AlGe2O4 (Imma) by ML-r²SCAN+U => E_form -2.06 eV atom⁻¹
RbScHf3N5 (R3m) by ML-DFT-r2SCAN => E_form -1.75 eV atom⁻¹
CaGaNi3BiP3 (C2/m) by ML-r²SCAN+rVV10 => E_form -0.57 eV atom⁻¹
VWP (I4/mmm) by ML-r²SCAN+rVV10 => E_form -0.57 eV atom⁻¹
IrNO3 (Pnma) by ML-HSE06+D3 => E_form -0.30 eV atom⁻¹
SrPt2O5 (P-1) by ML-DFT-r2SCAN => E_form -1.29 eV atom⁻¹
RhSbO4 (C2/c) by ML-DFT-r2SCAN => E_form -1.19 eV atom⁻¹
YAu5 (P6/mmm) by ML-r²SCAN+rVV10 => E_form -0.44 eV atom⁻¹
Rb2HfTl2S4 (I-42m) by ML-r²SCAN+rVV10 => E_form -1.24 eV atom⁻¹
Sc4RhAl12 (Im-3m) by ML-DFT-r2SCAN => E_form -0.52 eV atom⁻¹
Ta7TiCo2Ni3 (P21/m) by ML-DFT-r2SCAN => E_form -0.17 eV atom⁻¹
LiY3Sc2V15Co10Pd2 (P4/nmm) by ML-DFT-r2SCAN => E_form -0.22 eV atom⁻¹
LiCu7Ga8O16 (P1) by ML-DFT-r2SCAN => E_form -1.45 eV atom⁻¹
PdPtCu6 (Fm-3m) by ML-DFT-r2SCAN => E_form -0.11 eV atom⁻¹
K6Mg3Br8Cl4 (C2/c) by ML-DFT-r2SCAN => E_form -2.00 eV atom⁻¹
Be2HfF8 (P4/nnc) by ML-DFT-r2SCAN => E_form -3.72 eV atom⁻¹